formula, space group, case, theory, remark, (1+/0) defect level above the top of the valence band [eV]
BaLa2PdO5, P4/mbm, N on O's site, ML-DD-RSH-CAM, further charges may be stable, 1.78
Sr4Cu2O7, P21/c, I on O's site, ML-r2SCAN with HSE06 band edges, further charges may be stable, 1.44